A fitted model's guesses for possibly hypothetical materials:

ML-r2SCAN and HSE06 run on LaCuF6 (R-3) finished: strongest infrared line = 466 cm-1
ML-DFT-r2SCAN run on RaNa2Sc2PdF13 (#164) finished: strongest infrared line = 458 cm-1